Surrogate-model predictions

[surrogate HSE] InGaZnO₄ [P2/m, #10], magnesium-zirconium pair (Mg_Ga–Zr_Zn), an ordered alloy: binding energy (positive if they attract) (Mg_Ga(-1) + Zr_Zn(+2) → Mg_Ga–Zr_Zn(+1)) = 0.77 eV
[estimated r²SCAN] ZnO [P63mc], Si migration by the vacancy mechanism, wurtzite, on Zn's site, paired with a vacancy of Zn, charge -2: migration barrier = 1.73 eV
[ML-estimated HSE] diamond cubic Si [Fd-3m], interstitial Li next to interstitial N: binding energy (positive if they attract) (between neutral defects) = 1.66 eV
[ML-predicted HSE] sinoite (Si₂N₂O), silver-tellurium pair (Ag_Si–Te_O) (remark: shallow levels aren't counted): transition level below conduction band (-2/-3) = 2.25 eV
[estimated HSE] C [Fd-3m, #227], oxygen-lithium pair (O_C–Liᵢ) (remark: shallow levels aren't counted): transition level above valence band (+2/+1) = 0.21 eV
[ML-HSE] sphalerite (ZnS), fluorine-sodium pair (F_S–Naᵢ): binding energy (positive if they attract) (F_S(-1) + Na_i(+1) → F_S–Na_i(0)) = 1.03 eV
[surrogate HSE] ZnSe, diffusion of interstitial manganese, +1 charge state: migration barrier = 0.48 eV
[ML-estimated HSE] wurtzite GaN [P63mc], interstitial Be next to interstitial N: binding energy (positive if they attract) (between neutral defects) = 3.25 eV
[ML-predicted HSE] zinc-blende CdTe [F-43m], Br on Te's site next to Na on Cd's site: binding energy (positive if they attract) (Fermi level at the conduction band's bottom) = 0.74 eV
[ML-r²SCAN] Y3Al5O12 [Ia-3d], Ru migration by the interstitial mechanism, garnet, charge 0: migration barrier = 0.96 eV
[surrogate HSE] HfSiO₄ [I4₁/amd, #141], gallium-antimony pair (Ga_Hf–Sb_Hf): binding energy (positive if they attract) (Ga_Hf(-1) + Sb_Hf(+1) → Ga_Hf–Sb_Hf(0)) = 0.41 eV
[ML-HSE] β-Ga₂O₃, niobium-zirconium pair (Nb_Ga–Zr_Ga): binding energy (positive if they attract) (between neutral defects) = 0.15 eV
[ML-HSE] baddeleyite-type HfO₂, lithium-tungsten pair (Li_Hf–W_Hf): binding energy (positive if they attract) (Li_Hf(-3) + W_Hf(+2) → Li_Hf–W_Hf(-1)) = 1.81 eV
[ML-predicted r²SCAN] Al₂O₃ [R-3c, #167], diffusion of the Se_O-V_O complex, corundum, +2 charge state: migration barrier = 2.66 eV
[estimated HSE] AlAs, beryllium-niobium pair (Be_Al–Nb_Al) (remark: shallow levels aren't counted): transition level above valence band (0/-1) = 1.47 eV
[ML-predicted HSE] ZrO₂ [P4₂/nmc, #137], diffusion of the Ge_Zr-V_Zr complex, tetragonal, -4 charge state: migration barrier = 2.93 eV
[ML-estimated HSE] beta-Si₃N₄, cadmium-iodine pair (Cd_Si–I_N): binding energy (positive if they attract) (Cd_Si(-2) + I_N(0) → Cd_Si–I_N(-2)) = 0.96 eV
[ML-predicted HSE] AlN, barium-zinc pair (Ba_Al–Zn_Al): binding energy (positive if they attract) (Ba_Al(+1) + Zn_Al(-1) → Ba_Al–Zn_Al(0)) = 0.92 eV
[ML-estimated HSE] Ge, copper in an interstitial position adjacent to vanadium in an interstitial position: binding energy (positive if they attract) (Cu_i(+1) + vanadium_i(+1) → Cu_i–vanadium_i(+2)) = 0.12 eV
[ML-HSE] fluorite CaF₂, scandium-vacancy pair (Sc_Ca–V_Ca) (remark: shallow levels aren't counted): transition level above valence band (-1/-2) = 8.9 eV
[ML-estimated HSE] 4H-SiC [P6₃mc, #186], lanthanum-lithium pair (La_Si–Li_Si): binding energy (positive if they attract) (Fermi level at the valence band's top) = 1.25 eV
[estimated HSE] alpha-quartz SiO2 [P3221], Ga on Si's site next to interstitial vanadium (V, which isn't a vacancy): binding energy (positive if they attract) (Ga_Si(-1) + vanadium_i(0) → Ga_Si–vanadium_i(-1)) = 0.49 eV
[estimated HSE] InP, aluminum-zinc pair (Al_In–Zn_In): binding energy (positive if they attract) (between neutral defects) = -0.03 eV
[estimated HSE] MgO, phosphorus-vacancy pair (P_O–V_O) (remark: shallow levels aren't counted): transition level above valence band (0/-1) = 4.45 eV